K2BO2(OH) (Pnma, no. 62) was studied in ML-r2SCAN meta-GGA, where its ΔHf equals -2.04 eV per atom.

CaMgTiAu2O7 (P-1, no. 2) was studied in ML-r2SCAN meta-GGA, where its ΔHf equals -1.98 eV per atom.

Within ML-r2SCAN meta-GGA, CaLa(SeO3)2 (R3m, no. 160) is found to have a ΔHf of -2.09 eV per atom.

Sr2Mg2Zr2ZnCdS10 (P2_1/c, no. 14) was studied in ML-r2SCAN meta-GGA, where its ΔHf equals -1.70 eV per atom.